Estimated by a model fitted to DFT

Within ML-predicted HSE06 hybrid DFT, Si on Zn's site next to interstitial K in wurtzite ZnO (P63mc) is found to have an association energy for (Si_Zn-Kᵢ)³⁺ from Si_Zn²⁺ + Kᵢ¹⁺ (isolated defects minus complex) of -1.01 eV.
Within estimated HSE06 hybrid DFT, an Ag_Hf-W_Hf pair in baddeleyite-type HfO₂ (remark: shallow levels aren't counted) is found to have an ε(3-/4-) − Ev of 5.56 eV.
Ta incorporated on the Si sublattice next to vanadium incorporated on the Ge sublattice in zinc-blende Si₀.₅Ge₀.₅ (ordered arrangement of the alloy atoms) was studied in ML-predicted HSE06 hybrid DFT, where its association energy for (Ta_Si-vanadium_Ge)¹⁻ from Ta_Si⁰ + vanadium_Ge¹⁻ (isolated defects minus complex) equals 0.53 eV.
Sn on B's site next to Zr on B's site in cubic BAs (F-43m) was studied in surrogate HSE06 hybrid DFT, where its association energy for (Sn_B-Zr_B)²⁺ from Sn_B¹⁺ + Zr_B¹⁺ (isolated defects minus complex) equals -0.48 eV.
Mo on Ga's site next to interstitial H in zinc-blende GaP (F-43m) was studied in ML-estimated HSE06 hybrid DFT, where its association energy for neutral defects (isolated defects minus complex) equals 1.43 eV.
A Ga_Si-Nᵢ pair in Si was studied in ML-predicted HSE06 hybrid DFT, where its association energy for (Ga_Si-Nᵢ)⁰ from Ga_Si¹⁻ + Nᵢ¹⁺ (isolated defects minus complex) equals 0.93 eV.
Si-vacancy-assisted migration of Si-site Zn in 3C-SiC (-1 charge state) was studied in ML-r2SCAN meta-GGA, where its migration barrier equals 4.4 eV.
Pt-vacancy-assisted migration of Pt-site B in Pt was studied in estimated r2SCAN meta-GGA, where its migration barrier equals 0.81 eV.
Within ML-HSE06 hybrid DFT, Al incorporated on the Y sublattice next to a vanadium interstitial defect in bixbyite Y₂O₃ is found to have an association energy for (Al_Y-vanadiumᵢ)³⁺ from Al_Y⁰ + vanadiumᵢ³⁺ (isolated defects minus complex) of 1.21 eV.
Within ML-estimated HSE06 hybrid DFT, an In_Ga-Si_N pair in gallium nitride GaN is found to have an association energy for (In_Ga-Si_N)³⁺ from In_Ga⁰ + Si_N³⁺ (isolated defects minus complex) of 0.73 eV.
Within ML-r2SCAN meta-GGA, diffusion of interstitial Pt in gallium antimonide GaSb (neutral) is found to have a migration barrier of 0.56 eV.
Diffusion of interstitial Ti in rutile SnO₂ (+2 charge state) was studied in ML-predicted r2SCAN meta-GGA, where its migration barrier equals 1.05 eV.
Diffusion of interstitial W in zinc telluride ZnTe (+1 charge state) was studied in surrogate HSE06 hybrid DFT, where its migration barrier equals 1.18 eV.
Mg on W's site next to Mg on W's site in 2H-WSe2 (P63/mmc) was studied in estimated HSE06 hybrid DFT (remark: shallow levels aren't counted), where its ε(1-/2-) − Ev equals 0.81 eV.
A Sc_Al-V_Al pair in α-Al₂O₃ was studied in surrogate HSE06 hybrid DFT (remark: shallow levels aren't counted), where its ε(2-/3-) − Ev equals 1.96 eV.
A V_C-Fᵢ pair in cubic diamond (C) was studied in ML-HSE06 hybrid DFT, where its association energy for n-type limit, EF = Ec (isolated defects minus complex) equals 2.73 eV.
Within ML-predicted HSE06 hybrid DFT, a Zr_Si-Oᵢ pair in beta-Si₃N₄ is found to have an association energy for (Zr_Si-Oᵢ)²⁻ from Zr_Si⁰ + Oᵢ²⁻ (isolated defects minus complex) of 1.25 eV.
A Be_Si-Y_Si pair in sinoite (Si₂N₂O) was studied in surrogate HSE06 hybrid DFT (remark: shallow levels aren't counted), where its ε(1-/2-) − Ev equals 2.17 eV.
Within ML-predicted HSE06 hybrid DFT, a K interstitial defect next to a vanadium interstitial defect in 2H-WS₂ (No. 194) is found to have an association energy for (Kᵢ-vanadiumᵢ)⁰ from Kᵢ¹⁺ + vanadiumᵢ¹⁻ (isolated defects minus complex) of 0.67 eV.
Within estimated r2SCAN meta-GGA, O-vacancy-assisted migration of O-site Cl in magnesium oxide MgO (+1 charge state) is found to have a migration barrier of 4.73 eV.
C-vacancy-assisted migration of C-site Bi in rock-salt TiC was studied in surrogate r2SCAN meta-GGA, where its migration barrier equals 5.5 eV.
Within ML-HSE06 hybrid DFT, a B_Al-Niᵢ pair in aluminum nitride AlN (remark: shallow levels aren't counted) is found to have an acceptor ionization energy (0/1-) of 5.36 eV.
W on Zr's site next to interstitial Cu in monoclinic ZrO2 (P21/c) was studied in ML-HSE06 hybrid DFT, where its association energy for Fermi level at the host's own trapped hole's level (isolated defects minus complex) equals -0.85 eV.
Diffusion of interstitial Ga in Ge (+3 charge state) was studied in estimated r2SCAN meta-GGA, where its migration barrier equals 0.72 eV.